1. Nb$_{3}$Ru$_{4}$Sn [Pmmm]: ML-r²SCAN free-carrier plasma frequency 3.81 eV
2. Hf$_{26}$O$_{49}$Te$_{3}$ [P1]: ML-r²SCAN estimated band gap 2.21 eV
3. TeCo$_{2}$Sb$_{2}$ [P4/nmm]: ML-r²SCAN enthalpy of formation 0.02 eV per atom
4. Pd$_{2}$AuSb [Fm$\bar{3}$m]: ML-r²SCAN estimated band gap 0.00 eV
5. B13W2 [R-3m], neutral B vacancy, B-rich: ML-r²SCAN E$_{f}$ 1.67 eV
6. Y2Ti6MnGe2 [P-4m2]: ML-r²SCAN enthalpy of formation -0.34 eV per atom
7. Zr$_{4}$CN$_{3}$ (110) surface [Pm$\bar{3}$m]: ML-r²SCAN work function φ 2.41 eV
8. CuYSrTe3 [Cmcm, #63], vacancy on the copper sublattice (V(Cu)): ML-r2SCAN with HSE06 band edges (remark: further charges may be stable) charge-state transition level (1+/0) referenced to the VBM 0.01 eV
9. Nb$_{3}$O$_{6}$N [Cm]: ML-r²SCAN bulk modulus B 187 GPa
10. Na$_{x}$Ag$_{1-x}$TaO$_{3}$ (x = 0.5)/KTaO$_{3}$ interface, strained to SrTiO$_{3}$ (001): an ML model of a dielectric-dependent hybrid + spin-orbit coupling (remark: this method failed a lab check) conduction-band edge of KTaO$_{3}$ above that of Na$_{0.5}$Ag$_{0.5}$TaO$_{3}$ -0.34 eV
11. film of Ti(0001) on ZrO$_{2}$(111) (baddeleyite type): ML-r2SCAN+rVV10 with HSE06 band edges n-SBH 0.90 eV
12. Ag [Fm-3m], dilute Ge solute: ML-r²SCAN enthalpy of solution from the pure element 0.46 eV